crystal & theory & unrelaxed work of separation [J/m²] \\
\hline
monolayer GeSe on Rh(100) & ML-r²SCAN+rVV10 & 3.7 \\
VTe2–single-layer PtS2 interface & ML-r²SCAN+rVV10 & 0.3 \\
ZrSiSe–single-layer PbI2 interface & ML-r²SCAN+rVV10 & 0.2 \\
Pt(110)–single-layer InSe interface & ML-r²SCAN+rVV10 & 1.3 \\
NiTe2–single-layer GaSe interface & ML-r²SCAN+rVV10 & 0.3 \\
monolayer BiOBr on Au(110) & ML-r²SCAN+rVV10 & 0.5 \\
PtTe–single-layer WSe2 interface & ML-r²SCAN+rVV10 & 0.3 \\
Ta(110)–single-layer GaSe interface & ML-r²SCAN+rVV10 & 4.2 \\
1T-TaSe2–single-layer MoTe2 interface & ML-r²SCAN+rVV10 & 0.3 \\
Y(0001)–single-layer SnS interface & ML-r²SCAN+rVV10 & 4.3 \\
Ag(100)–single-layer ZrS3 interface & ML-r²SCAN+rVV10 & 0.8 \\
Ni(100)–single-layer MoTe2 interface & ML-r²SCAN+rVV10 & 1.5 \\
monolayer PtS2 on ZrC(100) & ML-r²SCAN+rVV10 & 0.8 \\
In(001)–single-layer PtSe2 interface & ML-r²SCAN+rVV10 & 0.5 \\
monolayer MoS2 on Pd(110) & ML-r²SCAN+rVV10 & 1.7 \\
Mg(0001)–single-layer Bi2Se3 interface & ML-r²SCAN+rVV10 & 2.1 \\
CoSi2(111)–single-layer MoS2 interface & ML-r²SCAN+rVV10 & 0.4 \\
Ti(10-11)–single-layer h-BN interface & ML-r²SCAN+rVV10 & 1.9 \\
Fe(110)–single-layer SnS interface & ML-r²SCAN+rVV10 & 3.1 \\
NbSe2–single-layer GaTe interface & ML-r²SCAN+rVV10 & 0.3 \\
TiC(100)–single-layer MoS2 interface & ML-r²SCAN+rVV10 & 0.5 \\
Os(10-10)–single-layer GeSe interface & ML-r²SCAN+rVV10 & 3.7 \\
Ti2CCl2–single-layer ZrSe3 interface & ML-r²SCAN+rVV10 & 0.3 \\
ZrSiTe–single-layer MoTe2 interface & ML-r²SCAN+rVV10 & 0.3 \\
TiN(100)–single-layer ZrSe2 interface & ML-r²SCAN+rVV10 & 1.0 \\
Mg(0001)–single-layer ZrS2 interface & ML-r²SCAN+rVV10 & 1.1 \\
Mo(110)–single-layer ZrS3 interface & ML-r²SCAN+rVV10 & 5.0 \\
Zn(0001)–single-layer α-In2Se3 (octahedral In down) interface & ML-r²SCAN+rVV10 & 0.5 \\
Os(0001)–single-layer MoSi2N4 interface & ML-r²SCAN+rVV10 & 0.4 \\
Ru(0001)–single-layer WS2 interface & ML-r²SCAN+rVV10 & 1.5 \\
NiSi2(111)–single-layer PdS2 interface & ML-r²SCAN+rVV10 & 1.1 \\
monolayer ZrS2 on RuO2(110) & ML-r²SCAN+rVV10 & 0.3 \\